ML-r2SCAN+rVV10 with HSE06 band edges gives a cubic FeNi3(110) contact to L-Mg2NF(001) (remark: this method failed a lab check) an n-type Schottky barrier of 1.46 eV.
ML-r2SCAN gives PdGa/β-Ga2O3(100) an interface energy E_int of 1.59 J/m2.
ML-r2SCAN with HSE06 band edges predicts that Mo3Ge/SiGe(100) (remark: this method failed a lab check) has an n-type Schottky barrier of 0.68 eV.
ML-r2SCAN gives the (101) facet of Sr2ScO3Cl (No. 129) a surface formation energy of 0.79 J/m2.
ML-HSE06 gives Ti replacing Al in ordered Ga0.5Al0.5N (No. 26) (remark: further charges may be stable) a (-1/0) CTL above the VBM of 4.38 eV.
ML-r2SCAN+U predicts that Sr3Pt2FeO9 (No. 164) (remark: without LO-TO splitting) has a maximum zone-center phonon frequency (no LO-TO splitting) of 706 1/cm.
ML-r2SCAN gives Ru in the Co matrix (T = 500 K) a ΔG_seg (bulk → GB) of -0.23 eV.
an ML model of the study of adsorption in HSE06+D4 (starting from r2SCAN's structures) gives the (111) facet of zinc-blende ZnPo a HSE06-D4 Ead of O of 1.83 eV.
ML-r2SCAN+rVV10 and PBEsol gives K2TlLaBr6 (R3) an ion-clamped dielectric constant of 3.27.
ML-r2SCAN predicts that the (110) facet of Zr6Ni16Al7 (No. 225) has a work function φ of 4.17 eV.
ML-r2SCAN, averaged at 300 K, over all directions gives Li3Zn2Be2Al3Te10 (No. 1) an avg. mh* of 0.75 m0.
ML-r2SCAN+rVV10 predicts that a-Hf0.53B0.26Al0.21O1.77 (remark: a learned potential made the glass) has a formation energy of -3.34 eV/atom.